Calculated results with some random noise added

Within approximate HSE06, B in place of one Si atom beside an Al atom occupying a Si site in β-Si3N4 is found to have a transition level above valence band (0/-1) of 1.36 eV.
Within approximate HSE06, a complex of one C atom in place of a host O atom and the F-on-O substitution at nearest-neighbour separation in Hf0.5Zr0.5O2 in hafnia's polar orthorhombic form, with Hf and Zr in alternate (001) planes is found to have a ε(-1/-2) above the valence band maximum of 5.81 eV.
Within approximate HSE06, Ga on the Si site next to an O_C substitution in 4H-SiC is found to have a binding energy evaluated at mid-gap of 1.81 eV.
The V_Hf defect paired with Li at an interstitial site at nearest-neighbour distance in m-HfO2 was studied in approximate HSE06 (remark: the host may rearrange around v_Hf–Li_i(+2); a lower state of v_Hf–Li_i(+2) may be missing; v_Hf(+1) can rearrange into a lower defect; the host may rearrange around v_Hf(+1); a lower state of v_Hf(+1) may be missing), where its binding energy (positive if they attract) (v_Hf(+1) + Li_i(+1) → v_Hf–Li_i(+2)) equals 1.31 eV.
The O vacancy immediately neighbouring Zn substituting for Al in corundum (Al2O3) was studied in approximate HSE06, where its binding energy of the pair in charge state -1 equals 0.82 eV.